A fitted model's guesses for materials that may not exist (not simulated directly):

Calculations on KHgO (#12) (temperature: 300 K) with ML-r²SCAN+rVV10 yield a phonon thermal conductivity parallel to c of 1.98 W m-1 K-1.
Calculations on Sr₂LaNbO₆ (#14) (temperature: 300 K) with ML-r²SCAN yield a phonon thermal conductivity parallel to c of 1.73 W m-1 K-1.
Calculations on Ti₇SnO₁₆ (#11) (temperature: 300 K) with ML-r²SCAN yield a phonon thermal conductivity parallel to c of 4.3 W m-1 K-1.
With ML-r²SCAN, we obtain for Zn2HfSnO6 (P21/c) (at 300 K) a phonon thermal conductivity parallel to c of 3.6 W m-1 K-1.
With ML-r²SCAN, we obtain for FrScO₂ (#129) (temperature: 300 K) a phonon thermal conductivity parallel to c of 1.81 W m-1 K-1.
With ML-r²SCAN, we obtain for Th₂N₂Se (#164) (temperature: 300 K) a phonon thermal conductivity parallel to c of 10.7 W m-1 K-1.
Calculations on MgIn₂SnP₄ (#148) (temperature: 300 K) with ML-r²SCAN+rVV10 yield a phonon thermal conductivity parallel to c of 17.5 W m-1 K-1.
With ML-r²SCAN, we obtain for Ba₃(BO₃)₂ (#58) (temperature: 300 K) a phonon thermal conductivity parallel to c of 1.23 W m-1 K-1.
With ML-r²SCAN, we obtain for Sb₂S₃ (#62) (temperature: 300 K) a phonon thermal conductivity parallel to c of 0.86 W m-1 K-1.
Calculations on AgTcO₄ (#88) (temperature: 300 K) with ML-r²SCAN yield a phonon thermal conductivity parallel to c of 0.77 W m-1 K-1.
Calculations on LuBN₂ (#167) (temperature: 300 K) with ML-r²SCAN yield a phonon thermal conductivity parallel to c of 9.3 W m-1 K-1.
Calculations on CuAlDyO₄ (#74) (temperature: 300 K) with ML-r²SCAN+U yield a phonon thermal conductivity parallel to c of 5.4 W m-1 K-1.
With ML-r²SCAN+U, we obtain for Ca₂TaSbO₆ (#11) (temperature: 300 K) a phonon thermal conductivity parallel to c of 2.26 W m-1 K-1.
With ML-r²SCAN+rVV10, we obtain for Y₆Zn₄CdAs₂S₁₇ (#15) (temperature: 300 K) a phonon thermal conductivity parallel to c of 1.25 W m-1 K-1.
With ML-r²SCAN+rVV10, we obtain for ReNF₄ (#79) (temperature: 300 K) a phonon thermal conductivity parallel to c of 1.71 W m-1 K-1.
Calculations on PrGeF6 (P-1) (at 300 K) with ML-r²SCAN+U yield a phonon thermal conductivity parallel to c of 1.42 W m-1 K-1.
With ML-r²SCAN, we obtain for GeMnO4 (P21/c) (at 300 K) a phonon thermal conductivity parallel to c of 37 W m-1 K-1.
Calculations on Cs3Rb3Nb2Te8 (R3) (at 300 K) with ML-r²SCAN yield a phonon thermal conductivity parallel to c of 0.310 W m-1 K-1.
With ML-r²SCAN+rVV10, we obtain for SrCa3Te4 (P63/mmc) (at 300 K) a phonon thermal conductivity parallel to c of 4.1 W m-1 K-1.
With ML-r²SCAN+U, we obtain for NiTiWO₆ (#163) (temperature: 300 K) a phonon thermal conductivity parallel to c of 4.7 W m-1 K-1.
With ML-r²SCAN, we obtain for NaCr₅Se₈ (#12) (temperature: 300 K) a phonon thermal conductivity parallel to c of 1.00 W m-1 K-1.
With ML-r²SCAN+U, we obtain for LaWO₄ (#15) (temperature: 300 K) a phonon thermal conductivity parallel to c of 4.3 W m-1 K-1.
Calculations on RbNbCl3 (P63/mmc) (at 300 K) with ML-r²SCAN+U+rVV10 yield a phonon thermal conductivity parallel to c of 2.07 W m-1 K-1.
Calculations on Be₅CaS₆ (#12) (temperature: 300 K) with ML-r²SCAN+rVV10 yield a phonon thermal conductivity parallel to c of 8.4 W m-1 K-1.
With ML-r²SCAN, we obtain for YB₃O₆ (#15) (temperature: 300 K) a phonon thermal conductivity parallel to c of 5.9 W m-1 K-1.
With ML-r²SCAN, we obtain for LiAl(IO₃)₄ (#15) (temperature: 300 K) a phonon thermal conductivity parallel to c of 1.97 W m-1 K-1.
Calculations on CdSnTe₂ (#122) (temperature: 300 K) with ML-r²SCAN+rVV10 yield a phonon thermal conductivity parallel to c of 0.95 W m-1 K-1.
Calculations on Na₄HgSbP₁₁ (#2) (temperature: 300 K) with ML-r²SCAN yield a phonon thermal conductivity parallel to c of 0.69 W m-1 K-1.
Calculations on Bi₃O₄F (#5) (temperature: 300 K) with ML-r²SCAN yield a phonon thermal conductivity parallel to c of 0.97 W m-1 K-1.
Calculations on Mg3CdCu2O6 (P-1) (at 300 K) with ML-r²SCAN yield a phonon thermal conductivity parallel to c of 7.2 W m-1 K-1.
Calculations on K₆Al₂HgTe₉Se₄ (#82) (temperature: 300 K) with ML-r²SCAN+rVV10 yield a phonon thermal conductivity parallel to c of 0.36 W m-1 K-1.
Calculations on TlH₃ (#62) (temperature: 300 K) with ML-r²SCAN yield a phonon thermal conductivity parallel to c of 1.08 W m-1 K-1.